Estimates, from a fitted model

Columns: ML-estimated band-gap energy [eV]; ML-estimated melting point [kelvin]; ML-estimated volume per atom V₀ [Å³]; ML-estimated thermal conductivity [W/(m K)]
PdSe0.96S0.04 0.43 1142 18.99 2.74
hexagonal As3Fe2H3O9 (space group P6_3/m, #176) 2.7 789 12.25 2.31
Cu3Bi2(SCl4)2 (space group C2/m) 1.7 627 23.1 0.63
Al0.9Mn0.1N 5.1 2386 10.83 18.2
Sr0.92Ba0.08Y2S4 3.0 1941 24.1 1.92
PrAs2 0.49 1635 23.9 1.81
cubic CsPdBr2Cl (space group Pm-3m, #221) 1.8 731 31.2 0.74
Sn0.02Ge0.98Se 1.1 846 23.2 1.49
RbYZnSe3 2.5 1438 28.4 1.22
Ir2Mn3S3 1.5 1543 16.37 6.1
Cs(TlSe)3 1.0 720 33.2 0.326
Mg0.85Zn0.15SiP2 2.2 1579 20.4 10.7
PbBi0.2Sb1.8Te4 0.23 848 32.2 0.88
NaAs(HO2)2 5.2 707 11.74 1.90
Li0.4ZnCu1.6SnS4 1.6 1198 20.1 2.55
SrMg2GeSb2S8 2.1 1050 23.7 0.80
Ca6NiI2N4 1.6 1558 21.1 2.22
Pb3Fe4O9 2.2 1402 14.41 3.78
Pr0.75Bi1.25Ru2O6.94 0.09 1504 12.37 2.23
Sc4S3N2 2.1 2054 17.27 6.4
Bi0.15Ge0.85Sb4Te7 0.34 799 31.2 0.76
Zn0.29Cu0.71SO4 2.9 964 11.71 2.50
Cu0.3Ag0.7InTe2 0.9 1003 31.7 1.34
SrNiSO 1.0 1610 17.62 3.07